Rough figures, taken from calculations and perturbed at random.

The approximate r²SCAN result for the strongest segregation energy of the Au host with Mo solute at T = 900 K is about -0.39 eV.
The approximate r²SCAN functional places the (2−/4−) transition level above the valence band for the Ge_Y-H_i complex in C-type yttria (remark: some electrons of Ge_Y–H_i(-4) may be the host's own) at 4.65 eV.
We consider the Ga_Hf-Sr_Hf complex in ordered Hf0.5Zr0.5O2 (Pc, compositionally ordered alloy) (remark: the host may rearrange around Ga_Hf–Sr_Hf(0)), for which the approximate PBE0 E_bind (positive = bound) for (Ga_Hf-Sr_Hf)^{0} from Ga_Hf^{0} + Sr_Hf^{0} is 1.01 eV.
In the case of the boron dopant replacing silicon at site 1 of atomic plane 4 (coordinated by 4 Si) at the interface between silicon and amorphous Co0.50Si0.50, sample 3, the energy change on segregation from the bulk from approximate r²SCAN (VASP, relaxed) is -0.07 eV.
